All results below come from a machine-learned surrogate that estimates what the named method would give; none is a calculation or measurement. Some random noise has been added.

Within estimated DFT-HSE06, the pairing energy (> 0 is attractive) for neutral pair from neutral constituents for a Ti interstitial complexed with a substitutional La impurity in diamond-cubic Ge comes to 2.0 eV.
Within the estimated DFT-HSE06 approximation, the binding energy (positive if they attract) (between neutral defects) for Zr on La's site next to interstitial Ag in rhombohedral LaAlO3 (R-3c) takes the value 2.2 eV.
The estimated DFT-r2SCAN value of the segregation energy per dopant atom for Se substituting for Si at the boundary between Si(110) and a film of Gd3Si5 (remark: an idealized interface) is -3.37 eV.
Next is the S_i–S_O pair in quartz (SiO2) (P3221), where estimated DFT-HSE06 puts the association energy (neutral defects, energy cost of separating the pair) at 0.5 eV.
With estimated DFT-HSE06, the E<sub>bind</sub> (neutral defects, positive = bound) for the (S<sub>Se</sub>–Na<sub>i</sub>) defect complex in cubic zinc monoselenide is 0.92 eV.
Estimated DFT-r2SCAN dopant segregation energy (best interface site relative to the semiconductor interior, negative if the interface is preferred) for a substitutional Sn atom where Zr3Si2 meets Ge(110) (remark: an idealized interface): -0.42 eV.
The value we adopt for the estimated DFT-r2SCAN minimum segregation energy (interface minus semiconductor interior, at the most favourable site) of an extra B atom between lattice sites at the interface of a-Al2Hf2O7 on Si(001) (remark: an idealized interface; a learned potential made the glass) is about -1.8 eV.
For reference, the estimated DFT-HSE06 complex binding energy (isolated defects minus complex) for neutral defects for the Mg_Si–Nbᵢ pair in 4H-SiC (P6₃mc) is about 4.3 eV.
For a system consisting of Cu(001) bonded to RuB2(110) (ruthenium diboride structure) with an amount of O equivalent to 3/4 ML in between (remark: this method has passed no lab check, and failed one on pairs that react), the estimated r²SCAN+rVV10 impurity-modified work of separation is 1.6 J/m².
The table lists the estimated DFT-r2SCAN dopant segregation energy for Ni at an interstitial site at the junction of a-Ta0.9Nb0.1O2.5 and Si(001) (remark: an idealized interface; a learned potential made the glass) as -0.1 eV.
System: a layer of Pt(111) on a substrate of Ga-ended Ti2GaC(0001) (211 MAX structure) with an amount of Si equivalent to 0.22 ML sandwiched between them (remark: not checked against measurements); functional: estimated DFT-r2SCAN; work of adhesion (energy per area to part the interface into relaxed surfaces, leaving the impurity where the energy is lower): 2.92 J/m².
